Calculated results with some random noise added

approximate HSE06 run on 4H-SiC, nearest-neighbor pair of substitutional O on the C sublattice and Ga at a Si site finished: binding energy, neutral complex from neutral partners = 2.74 eV